Crystal	Symmetry	Case	Theory	Isotope-pure κph at T = 300 K, averaged over directions (BTE, r2SCAN) [W/m·K]
CuSbSe	Pnma	temperature: 300	ML-r2SCAN meta-GGA	4.9